Estimates for ideal, clean interfaces

Im-3m Nb(100)/P4132 Ta3Al2C(100) junction by ML-estimated r2SCAN+rVV10 → work of separation 4.89 J m⁻²
Fe(110) on TiSi2(001) (C54 structure) by ML-estimated r2SCAN+rVV10 (remark: this method has passed no lab check, and failed one on pairs that react) → work of separation 4.63 J m⁻²
R-3m LiCoO2(10-14)/F-43m ZnS(100) junction by ML-estimated r2SCAN+rVV10 → work of separation 0.98 J m⁻²
F-43m GaSb(100)/I-43m Li3NbO4(100) junction by ML-estimated r2SCAN+rVV10 → work of separation 0.64 J m⁻²
Fm-3m Mg2Si(111)/F-43m ZnSe(111)A junction by ML-estimated r2SCAN+rVV10 → work of separation 1.03 J m⁻²
I41/amd YSi2(001)/P63/mmc Tb(10-10) junction by ML-estimated r2SCAN+rVV10 → work of separation 2.75 J m⁻²
Im-3m Nb(110)/I-42d CuGaSe2(110) junction by ML-estimated r2SCAN+rVV10 (remark: this method failed a lab check: work of separation) → work of separation 2.52 J m⁻²
P21/m ZrSe3(001)/Fm-3m MnS(100) junction by ML-estimated r2SCAN+rVV10 → work of separation 0.44 J m⁻²
P21/c MoO2(010) on R-3m Ba3As2O8(0001) by ML-estimated r2SCAN+rVV10 (remark: this method failed a lab check: work of separation) → work of separation 0.55 J m⁻²
Cmcm CrB(021)/Fm-3m LaN(100) junction by ML-estimated r2SCAN+rVV10 (remark: this method failed a lab check: work of separation) → work of separation 3.49 J m⁻²
Pm-3m RuAl(111)/P6/mmm YSi2(10-11) junction by ML-estimated r2SCAN+rVV10 → work of separation 4.68 J m⁻²
P42/mnm V8N(100)/C2/m Al2O3(100) junction by ML-estimated r2SCAN+rVV10 (remark: this method failed a lab check: work of separation) → work of separation 1.52 J m⁻²
R-3m Ti8C5(01-12) on P42/mnm IrO2(110) by ML-estimated r2SCAN+rVV10 → work of separation 5.94 J m⁻²
Pm-3m NdCd(100)/I41/amd SrCu2O2(101) junction by ML-estimated r2SCAN+rVV10 (remark: this method failed a lab check: work of separation) → work of separation 1.99 J m⁻²
Fmmm Rb2P3(111) on Cmc21 Cs2S3(110) by ML-estimated r2SCAN+rVV10 → work of separation 0.31 J m⁻²
F-43m GaAs(110) on Pnma SrSnO3(001) by ML-estimated r2SCAN+rVV10 → work of separation 1.47 J m⁻²
R-3m SrNiF6(11-20)/P212121 BeO2H2(001) junction by ML-estimated r2SCAN+rVV10 → work of separation 0.71 J m⁻²
Co(0001) on ReB2(10−10) (rhenium diboride structure) by ML-estimated r2SCAN+rVV10 (remark: this method has passed no lab check, and failed one on pairs that react) → work of separation 4.6 J m⁻²
Pca21 ZrO2(110)/Pna21 LiB3O5(100) junction by ML-estimated r2SCAN+rVV10 → work of separation 1.89 J m⁻²
Pm-3m VRh3(111)/P4/mmm NbRu(101) junction by ML-estimated r2SCAN+rVV10 → work of separation 5.12 J m⁻²
P63/mmc Ti2GaN(0001)/Fm-3m SrCl2(111) junction by ML-estimated r2SCAN+rVV10 (remark: this method failed a lab check: work of separation) → work of separation 0.73 J m⁻²
interface between Ti(0001) and Nb2C(01−12) by ML-estimated r2SCAN+rVV10 (remark: this method has passed no lab check, and failed one on pairs that react) → work of separation 4.07 J m⁻²
Pmmn RuB2(100) on Pm-3m SrTl(110) by ML-estimated r2SCAN+rVV10 → work of separation 2.12 J m⁻²
R-3m Bi3Se4(0001) on P3121 AlPO4(0001) by ML-estimated r2SCAN+rVV10 (remark: this method failed a lab check: work of separation) → work of separation 0.38 J m⁻²
Cmcm CrB(010)/P4mm BaTiO3(100) junction by ML-estimated r2SCAN+rVV10 (remark: this method failed a lab check: work of separation) → work of separation 4.68 J m⁻²
F-43m AlP(100)/Fd-3m La2Sn2O7(100) junction by ML-estimated r2SCAN+rVV10 → work of separation 4.32 J m⁻²
Fm-3m RbBr(100)/I4/mmm CsAuCl3(001) junction by ML-estimated r2SCAN+rVV10 → work of separation 0.2 J m⁻²
Fm-3m NdSb(100)/P6/mmm AlB2(0001) junction by ML-estimated r2SCAN+rVV10 → work of separation 1.6 J m⁻²
Pm-3m LaSn3(100)/Pm-3m YAg(100) junction by ML-estimated r2SCAN+rVV10 → work of separation 2.65 J m⁻²
interface between Na(110) and IrO2(100) by ML-estimated r2SCAN+rVV10 (remark: this method has passed no lab check, and failed one on pairs that react) → work of separation 2.31 J m⁻²
P63/mmc Ho(10-10)/Fm-3m RbF(100) junction by ML-estimated r2SCAN+rVV10 (remark: this method failed a lab check: work of separation) → work of separation 0.63 J m⁻²
Fm-3m NaCl(100)/C2/c Bi2Ti4O11(100) junction by ML-estimated r2SCAN+rVV10 → work of separation 0.22 J m⁻²